# Approximate values from a learned model for materials that may not exist

With ML-r2SCAN+rVV10, we obtain for amorphous C₄₉N₂₂Si₂₁Al₈ (density 2.898 g/cm³) (remark: a learned potential made the glass) a Young's modulus of 300 GPa.